# ML estimates for possibly hypothetical materials (not calculations)

Task: estimate the ML-r2SCAN result for B2P2O7F2 in C2.
Answer: electronic permittivity 2.32

Q: What does ML-HSE06 give for Sb2O2S in P21/m?
A: The electronic permittivity is 5.79.

Q: What does ML-r2SCAN give for SmAcMn2O5 in P21/c?
A: The electronic permittivity is 4.92.

Q: What does ML-r2SCAN give for Bi2CrSe4Cl in C2/m?
A: The electronic permittivity by r2SCAN is 11.8.